Properties predicted by machine learning for known or invented materials (not simulated directly)

Compound	Symmetry	Functional	Result
Ca2YZrAs4	#10	ML-r2SCAN	plasma frequency 2.87 eV
Ta13V5N16	#194	ML-r2SCAN	plasma frequency 2.13 eV
Mg4Mn3Cu10Au9	#15	ML-r2SCAN	plasma frequency 4.29 eV
Ta2NbAl3Ni	#6	ML-r2SCAN, from the Fermi surface	mean plasma frequency 2.26 eV
Zn2Ga3Cu3Ge2	#10	ML-r2SCAN	plasma frequency 6.74 eV
Zr5Si7Tc7P7Ir3W7	#25	ML-r2SCAN	plasma frequency 2.49 eV
La4BiTe3	R-3m	ML-r2SCAN+rVV10	plasma frequency 3.70 eV
Ti3Sn4Pb3Se	#2	ML-r2SCAN	plasma frequency 2.82 eV